Machine-learning estimates, not calculations

fcc Ir, iridium-vacancy-assisted migration of iridium-site silver
functional: estimated DFT-r2SCAN
migration barrier: 2.47 eV

alpha-SnO [P4/nmm], B on Sn's site next to Y on Sn's site
functional: surrogate DFT-HSE06
remark: shallow levels aren't counted
(+1/0) CTL above the VBM: 0.19 eV

3C-SiC, silicon-vacancy-assisted migration of silicon-site manganese, q=+2
functional: estimated DFT-HSE06
migration barrier: 5.97 eV

α-quartz SiO₂, boron–oxygen complex (B_Si–Oᵢ)
functional: ML-estimated DFT-HSE06
remark: shallow levels aren't counted
(0/-1) CTL above the VBM: 3.25 eV

diamond cubic Si [Fd3̄m], sodium–palladium complex (NaSi–PdSi)
functional: ML-predicted DFT-HSE06
binding energy for Na_Si⁰ + Pd_Si⁺¹ -> (Na_Si-Pd_Si)⁺¹ (energy cost of separating the pair): 1.91 eV

zinc blende GaAs, interstitial tantalum diffusion, q=+4
functional: ML-DFT-r2SCAN
migration barrier: 1.96 eV

CuAu-I ordered In₀.₅Ga₀.₅As [P4̄m2], calcium–chromium complex (Ca_Ga–Crᵢ), compositionally ordered alloy
functional: ML-estimated DFT-HSE06
binding energy for E_F at midgap (energy cost of separating the pair): 0.64 eV

wurtzite AlN [P63mc], Zr on Al's site next to interstitial Be
functional: ML-predicted DFT-HSE06
binding energy for Zr_Al⁰ + Beᵢ⁰ -> (Zr_Al-Beᵢ)⁰ (energy cost of separating the pair): 1.05 eV

monoclinic ZrO2 [P21/c], S on O's site next to Se on O's site
functional: surrogate DFT-HSE06
binding energy for E_F at midgap (energy cost of separating the pair): 0.38 eV

zinc blende ZnTe, chlorine–niobium complex (ClTe–NbZn)
functional: ML-estimated DFT-HSE06
binding energy for neutral pair from neutral constituents (energy cost of separating the pair): 1.38 eV

theta-Al₂O₃, magnesium–chromium complex (Mg_Al–Crᵢ)
functional: ML-DFT-HSE06
binding energy for E_F at midgap (energy cost of separating the pair): 0.82 eV

wurtzite GaN, nitrogen–tungsten complex (NGa–WGa)
functional: estimated DFT-HSE06
binding energy for E_F at the CBM (energy cost of separating the pair): 1.66 eV

beta-Ga₂O₃, niobium–hydrogen complex (Nb_Ga–Hᵢ)
functional: estimated DFT-HSE06
binding energy for Nb_Ga⁰ + Hᵢ⁺¹ -> (Nb_Ga-Hᵢ)⁺¹ (energy cost of separating the pair): 0.12 eV

rock salt MgO, boron–carbon complex (BMg–CMg)
functional: surrogate DFT-HSE06
binding energy for neutral pair from neutral constituents (energy cost of separating the pair): 3.3 eV

cubic ZnSe, aluminum–vacancy complex (AlZn–VZn)
functional: ML-estimated DFT-HSE06
remark: shallow levels aren't counted
(0/-1) CTL below the CBM: 2.04 eV

zinc blende GaSb, nitrogen–tin complex (NSb–SnGa)
functional: surrogate DFT-HSE06
remark: shallow levels aren't counted
(+1/0) CTL above the VBM: 0.53 eV